GaAs(111)A (F-43m) with a BaI<sub>2</sub>(100) (Pnma) overlayer, lattice match 2 by ML-r²SCAN+rVV10 with HSE06 band edges => valence band offset E<sub>v</sub>(film) − E<sub>v</sub>(substrate) -1.82 eV